Calculated results with some random noise added

1. monoclinic HfO2, complex of an Al_Hf substitution and substitutional Ti on the Hf sublattice: approximate HSE06 (remark: the host may rearrange around Al_Hf–Ti_Hf(+1); the host may rearrange around Al_Hf(+1)) pair binding energy at total charge +1 0.32 eV
2. In2O3, interstitial F atoms [-1], bixbyite: approximate HSE06 migration barrier (in all three dimensions) 1.29 eV
3. InGaZnO4, Ag atom at an interstitial site carrying total charge +2, ordered crystalline, unpaired electrons: 1: approximate r2SCAN (remark: In r2SCAN a form with the displaced host atom further from the guest, or the host further rearranged, lies up to 0.2 eV below the lowest compact form) long-range migration barrier (along [0 1 0]) 1.06 eV
4. rutile SnO2, 1NN complex of F occupying one O site with a single Sn vacancy: approximate HSE06 (remark: F_O–v_Sn can rearrange into a lower defect; v_Sn(-4) may not be converged; v_Sn can rearrange into a lower defect) complex binding energy, F_O(+1) + v_Sn(-4) → F_O–v_Sn(-3) 2.5 eV
5. fluorite CaF2, Pd interstitial carrying total charge +2, unpaired electrons: 2: approximate r2SCAN (remark: r2SCAN's barrier changed by -0.37 eV from the smaller supercell to the larger, so it may not be converged in the cell's size) migration barrier (in all three dimensions) 2.93 eV
6. hexagonal La2O3, Si on La's site next to Y on La's site: approximate HSE06 binding energy in the neutral charge state -0.01 eV
7. β-Ga2O3, complex of C on the O sublattice and substitutional C on the O site at nearest-neighbour separation: approximate HSE06 (remark: C_O–C_O(+4) may not be converged; the host may rearrange around C_O–C_O(+4)) energy gain upon C_O(0) + C_O(+4) → C_O–C_O(+4) 2.37 eV
8. wurtzite AlN, S_N-Zn_Al pair: approximate HSE06 (remark: at or just beyond a band edge in HSE06) thermodynamic 0/-1 level above the valence band 6.03 eV